Machine-learning estimates, not calculations

ML-estimated HSE06 predicts that In on the Hf site next to Sn in place of one Hf atom in polar orthorhombic HfO2 has a binding energy associated with In_Hf(-1) + Sn_Hf(-2) → In_Hf–Sn_Hf(-3) of -0.12 eV.
estimated HSE06 predicts that Fe on Al's site next to Ti on Al's site in alpha-Al2O3 (R-3c) (remark: shallow levels aren't counted) has a position of the +2/+1 level above the VBM of 0.69 eV.
ML-r2SCAN gives the interstitial Ru atom carrying total charge +1 in SiC (3C) a migration barrier of 2.17 eV.
ML-r2SCAN predicts that the 0 state of the C interstitial in GeO2 (P3121) (α-quartz) has a migration barrier of 2.2 eV.
ML-estimated HSE06 gives a nearest-neighbor pair of an extra, interstitial Co atom and a W atom occupying a Ce site in ceria (CeO2) (Fm-3m) a stabilization energy of the pair in W_Ce(-1) + Co_i(-1) → W_Ce–Co_i(-2) of 1.37 eV.
ML-estimated HSE06 predicts that Cl on S's site next to Si on Zn's site in zinc-blende ZnS (remark: shallow levels aren't counted) has a transition level above valence band (+3/+1) of 1.52 eV.
surrogate HSE06 predicts that the Hf_Mo-Zn_Mo complex in 2H-MoS2 has a binding energy of the pair in charge state -2 of 0.36 eV.
ML-estimated r2SCAN gives mobile interstitial Hf carrying total charge +2 in BeO (wurtzite) a migration enthalpy of 2.18 eV.
ML-estimated HSE06 gives C at a site normally held by N with Si on the B sublattice as its nearest neighbour in cubic BN (remark: shallow levels aren't counted) a +1/0 level below the conduction band minimum of 5.53 eV.
estimated HSE06 predicts that a complex of substitutional aluminum on the lanthanum sublattice and a copper atom at an interstitial site in A-type La2O3 (remark: shallow levels aren't counted) has a transition level for +2/+1 relative to the VBM of 2.13 eV.
surrogate HSE06 predicts that the Ta_Ga-Na_i pair in β-Ga2O3 has a binding energy (positive if they attract) (Ta_Ga(+2) + Na_i(+1) → Ta_Ga–Na_i(+3)) of -0.68 eV.
ML-HSE06 predicts that Ca substituting for Si paired with P substituting for Si in quartz (SiO2) (P3221) has a binding energy of the neutral pair of 5.99 eV.
ML-predicted HSE06 gives Y substituting for Zr adjacent to the Zr vacancy in monoclinic ZrO2 a pair binding energy at total charge -3 of 0.07 eV.
ML-HSE06 predicts that a complex of Al substituting for Si and a Sn atom occupying a Si site in sinoite (Si2N2O) has a fixed-charge binding energy (q = 0) of 0.16 eV.
ML-estimated HSE06 predicts that C on Ga's site next to Sb on Ga's site in wurtzite GaN (P63mc) has a complex binding energy for total charge +1 of 1.26 eV.
ML-estimated HSE06 gives the Fe_Al-Mg_Al pair in wurtzite AlN (P63mc) a binding energy with the Fermi level at mid-gap of 0.08 eV.
ML-r2SCAN predicts that Y hopping via vacancies in GaSb (F-43m) (zinc-blende, on Ga's site, paired with a vacancy of Ga, charge -3) has a rate-limiting migration barrier of 2.07 eV.
ML-r2SCAN gives Cl(Au) diffusing via V(Au) in fcc Au a rate-limiting migration barrier of 0.38 eV.
estimated HSE06 gives the Mn_Hf-Ti_Hf complex in Hf0.5Zr0.5O2 in hafnia's polar orthorhombic form, with Hf and Zr in alternate (001) planes a fixed-charge binding energy (q = +1) of 0.17 eV.
ML-predicted HSE06 predicts that the Li interstitial and substitutional S on the O site side by side in rhombohedral perovskite LaAlO3 has a binding energy evaluated at the conduction band's bottom of 0.14 eV.
surrogate HSE06 predicts that Si substituting for C in the first coordination shell of substitutional B on the C site in cubic diamond (C) (remark: shallow levels aren't counted) has a location of ε(+1/0) above the valence band edge of 0.29 eV.
surrogate HSE06 gives the nearest-neighbour configuration of a single Te atom replacing O and a single Mg atom replacing Si in zircon, ZrSiO4 a binding energy for Mg_Si(0) + Te_O(+2) → Mg_Si–Te_O(+2) of 4.53 eV.
estimated HSE06 gives N on the O sublattice adjacent to N on the O sublattice in α-SnO (P4/nmm) (remark: shallow levels aren't counted) a ε(0/-1) − E_V of 0.35 eV.
ML-predicted HSE06 predicts that the In_Sn-Si_Sn complex in rutile SnO2 has a Fermi-level-dependent binding energy at the conduction band's bottom of 0.2 eV.